Surrogate-model predictions

According to ML-HSE06, a complex of a Sc atom occupying a Zr site and an extra, interstitial Cu atom in monoclinic ZrO2 has a binding energy (positive if they attract) (Fermi level at the host's own trapped hole's level) of 0.37 eV.